Crystal & Symmetry & Theory & Remark & Estimated band-gap energy [eV] \\
\hline
Ba8TiMn3Bi2Se10 & Cmcm, No. 63 & ML-r²SCAN+rVV10 & - & 0.53 \\
Ac2SnO & Cmcm & ML-DFT-r2SCAN & - & 0.00 \\
TlGaNbO6 & Cm & ML-DFT-r2SCAN & - & 0.47 \\
Zr2Pt3CuGa4 & P-4m2, No. 115 & ML-DFT-r2SCAN & - & 0.00 \\
Sm2SiO5 & P-1, No. 2 & ML-DFT-r2SCAN & 4f levels left out & 5.16 \\
AsPS & Amm2 & ML-r²SCAN+D4 & - & 0.37 \\
La5GaN4 & C2/m & ML-DFT-r2SCAN & - & 0.00 \\
WMoSe2S2 & Pm & ML-r²SCAN+rVV10 & - & 0.98 \\
Ba4Sr3Hf2SnS12 & Pmc2_1, No. 26 & ML-r²SCAN+rVV10 & - & 1.16 \\
HfCo3B2 & R-3m, No. 166 & ML-DFT-r2SCAN & - & 0.00 \\
Ir6CuInC & F-43m, No. 216 & ML-DFT-r2SCAN & - & 0.00 \\
AgVTeO6 & Cc, No. 9 & ML-r²SCAN+U & - & 1.07 \\
KCo(SO4)2 & P-1, No. 2 & ML-r²SCAN+U & - & 1.33 \\
Fe6Co5Si & P3m1, No. 156 & ML-r²SCAN+rVV10 & - & 0.00 \\
CsGaC9Te2 & Fmmm & ML-DFT-r2SCAN & - & 0.00 \\
Bi32Se15S31Br2 & P2/c, No. 13 & ML-DFT-r2SCAN & - & 0.87 \\
BaNaInNi3S6 & P-31m, No. 162 & ML-r²SCAN+rVV10 & - & 1.02 \\
K4AuN & Cmcm & ML-DFT-r2SCAN & - & 0.00 \\
Mg3NiAsTe2 & R3m, No. 160 & ML-r²SCAN+rVV10 & - & 0.00 \\
Ba5SnS6 & C2/m, No. 12 & ML-r²SCAN+rVV10 & - & 2.20 \\
Y2BiO2 & I4/mmm, No. 139 & ML-DFT-r2SCAN & - & 0.00 \\
Mg5Ag4In & P4/mmm, No. 123 & ML-DFT-r2SCAN & - & 0.00 \\
GaSi & Pm-3m, No. 221 & ML-DFT-r2SCAN & - & 0.00 \\
YHfPt6 & P4/mmm, No. 123 & ML-DFT-r2SCAN & - & 0.00 \\
Cr7Te6 & P3 & ML-r²SCAN+rVV10 & - & 0.00 \\
Mn2C & P-3m1 & ML-DFT-PBEsol & - & 0.00 \\
Zr3Ni4Si4 & Immm, No. 71 & ML-DFT-r2SCAN & - & 0.00 \\
U2CuAs & P2_1/m, No. 11 & ML-DFT-r2SCAN & - & 0.00 \\
VSb2H8C10N7 & I4mm, No. 107 & ML-DFT-r2SCAN & - & 1.25 \\
Gd2PdBr5 & C2/m, No. 12 & ML-r²SCAN+rVV10 & - & 0.47 \\
PbSiCO5 & P31 & ML-DFT-r2SCAN & - & 4.63 \\
Ag3ScO3 & P-1, No. 2 & ML-DFT-r2SCAN & - & 0.48 \\